The numbers that follow are not calculations or measurements: all are machine-learned estimates of what the specified method would give. Some random noise has been added.

Going by estimated HSE06, the binding energy (neutral defects, > 0 is attractive) for copper in an interstitial position complexed with substitutional zirconium on the hafnium site in monoclinic HfO<sub>2</sub> (P2<sub>1</sub>/c) should be about 0.7 eV.
The cumulative binding energy obtained with estimated HSE06 for a complex of one vacancy and one Sn and one C on adjoining lattice sites in diamond-cubic Ge (Fd-3m) (remark: all defects neutral) is 0.59 eV.
Here the dopant segregation energy for the Nb3Ge/Si(100) interface with interstitial Zn (remark: an idealized interface) is given by estimated r2SCAN as about -2.4 eV.
Estimated relaxed work of separation for Rh(001) in contact with ZnGa2O4(001) (spinel structure) across an interface containing S impurities at 1.3e15 cm⁻² (remark: this method failed a lab check: a work of adhesion's change between two substrates) (estimated r2SCAN+rVV10): 0.5 J/m².
In estimated r2SCAN, the segregation energy per atom (most stable interface position minus a position inside the semiconductor) associated with an interface between Cu and Si(110) containing interstitial Cu (remark: an idealized interface) is -1.2 eV.
If estimated r2SCAN is used for LiF(001) (rock salt structure) coated with Sn(100), with 7.0 atoms/nm² of H at the boundary (remark: not checked against measurements), the resulting work of separation (relaxed separated slabs minus the joined interface, per unit area, with the impurity on its preferred side) is 0.1 J/m².
In the case of a nearest-neighbor Re_Sc–Ga_Sc pair in cubic Sc₂O₃, the binding energy E_b for neutral pair from neutral constituents (energy cost of separating the pair) from estimated HSE06 is 0.19 eV.
For an interface holding O at an areal density of 9.0 nm^-2 between Na(110) and OsB2(110) (ruthenium diboride structure) (remark: not checked against measurements), we find the estimated r2SCAN relaxed separation work (lower of the values for leaving the impurity on the film or on the substrate) to be 2.1 J/m².
At the estimated HSE06 level, the pairing energy for neutral defects (positive = bound) for the Sn–H complex (Sn(Cd)–H(i)) in cubic cadmium(II) telluride is 1.2 eV.
For the cumulative binding energy for the dopant-decorated vacancy SbBeV in diamond-cubic Ge (Fd-3m) (remark: all defects neutral), the estimated HSE06 value is 2.2 eV.
When Pd on Be's site next to W on Be's site in wurtzite BeO (P63mc) is treated with estimated HSE06, the association energy (neutral defects, positive = bound) is about 3.4 eV.
